Estimates for ideal, clean interfaces

[ML-r2SCAN+rVV10] Im-3m Li(110) on Fm-3m RaF2(111) (remark: this method failed a lab check: work of separation): work per unit area to separate the interface into two free surfaces = 0.52 J/m²
[ML-r2SCAN+rVV10] cubic TiIr3 (100) grown on mullite-type Bi2Al4O9 (010) (remark: this method failed a lab check: work of separation): work per unit area to separate the interface into two free surfaces = 1.29 J/m²
[ML-r2SCAN+rVV10] fcc Pt (110) grown on C49 ZrSi2 (021): work per unit area to separate the interface into two free surfaces = 4.78 J/m²
[ML-r2SCAN+rVV10] tetragonal HfH2 (112) grown on rock-salt LuN (100) (remark: this method failed a lab check: work of separation): work per unit area to separate the interface into two free surfaces = 2.25 J/m²
[ML-r2SCAN+rVV10] P-43m Cu3VS4(110) on Pnma CaTiO3(100): work per unit area to separate the interface into two free surfaces = 0.89 J/m²
[ML-r2SCAN+rVV10] C49 ZrSi2 (001) grown on trigonal SrMg2Bi2 (10-11) (remark: this method failed a lab check: work of separation): work per unit area to separate the interface into two free surfaces = 0.93 J/m²
[ML-r2SCAN+rVV10] Fm-3m Cs2SnCl6(111) on P-3m1 CaMg2Bi2(0001): work per unit area to separate the interface into two free surfaces = 0.51 J/m²
[ML-r2SCAN+rVV10] tetragonal W5Si3 (101) grown on monoclinic MoO2 (100): work per unit area to separate the interface into two free surfaces = 2.45 J/m²